Rough figures, taken from calculations and perturbed at random.

If approximate DFT-r2SCAN is used for the La_Hf–H_i pair in zircon-type HfSiO4, the resulting charge-state transition level (−2/0) referenced to the VBM is about 4.6 eV.
We consider the N_O–V_O pair in Si2N2O (Cmc21), for which the approximate DFT-r2SCAN charge-state transition level (−1/0) referenced to the VBM is 1.26 eV.
Q: What is the approximate PBE0 charge-state transition level (0/+4) referenced to the VBM for the S_O–V_Hf pair in monoclinic HfO2 (P21/c) (remark: the host may rearrange around S_O–v_Hf(+4); S_O–v_Hf(0) can rearrange into a lower defect; S_O–v_Hf can rearrange into a lower defect)? A: 2.8 eV.
We consider the La_Hf–N_O pair in monoclinic HfO2 (P21/c) (remark: La_Hf–N_O(0) has rearranged away from the named sites; the host may rearrange around La_Hf–N_O(0)), for which the approximate DFT-HSE06 charge-state transition level (−2/0) referenced to the VBM is 1.8 eV.
Estimated charge-state transition level (0/+2) referenced to the VBM for Ca on Ga's site next to interstitial Ga in beta-Ga2O3 (C2/m) (approximate DFT-r2SCAN): about 3.0 eV.
Property: charge-state transition level (−1/+1) referenced to the VBM; system: the F_O–S_O pair in α-quartz SiO2 (remark: F_O–S_O(+1) has rearranged away from the named sites); approximate DFT-r2SCAN value: 4.17 eV.
Our approximate DFT-HSE06 estimate of the charge-state transition level (+2/+3) referenced to the VBM for W on Hf's site next to interstitial H in HfZrO4 (Pc, an ordered alloy) is 3.12 eV.
System: the Ge_Al–V_Al pair in α-Al2O3 (remark: Ge_Al–v_Al(+2) can rearrange into a lower defect; the host may rearrange around Ge_Al–v_Al(+2); Ge_Al–v_Al can rearrange into a lower defect); functional: approximate DFT-HSE06; charge-state transition level (+1/+2) referenced to the VBM: about 0.40 eV.
The predicted charge-state transition level (−1/+1) referenced to the VBM for the C_O–Hf_Ga pair in beta-Ga2O3 (C2/m), using approximate DFT-r2SCAN, is 1.83 eV.
Using approximate DFT-r2SCAN, we find that the charge-state transition level (−2/−1) referenced to the VBM for the Si_Al–V_As pair in zincblende AlAs (remark: Si_Al–v_As(-2) can rearrange into a lower defect; Si_Al–v_As can rearrange into a lower defect; at or just beyond a band edge in HSE06) is 1.7 eV.
